Estimated by a model fitted to DFT

formula	symmetry	system	theory	remark	result
monoclinic HfO2	P21/c	Se atom occupying an O site paired with a W_Hf substitution	surrogate HSE06	-	binding energy (positive if they attract) (Se_O(+6) + W_Hf(+2) → Se_O–W_Hf(+8)) -2.07 eV
alpha-quartz SiO2	P3221	complex of the As_O substitutional defect and a single F interstitial at nearest-neighbour separation	surrogate HSE06	-	fixed-charge binding energy (q = -2) -0.42 eV
diamond cubic Si	Fd-3m	interstitial Mn next to interstitial vanadium (V, which isn't a vacancy)	ML-estimated DFT-HSE06	shallow levels aren't counted	(+/0) CTL below the CBM 0.35 eV
3C-SiC	-	nearest-neighbor pair of a Cl_Si substitution and B on the Si site	ML-HSE06	shallow levels aren't counted	transition level below conduction band (+1/0) 0.64 eV
β-Ga2O3	-	Nb substituting for Ga next to a Ga atom at an interstitial site	ML-predicted HSE06	shallow levels aren't counted	ε(+3/+1) above the valence band maximum 3.6 eV
2H-AlN	-	C_N substitutional defect with Nb on the Al sublattice as its nearest neighbour	estimated HSE06	shallow levels aren't counted	position of the +1/0 level above the VBM 3.88 eV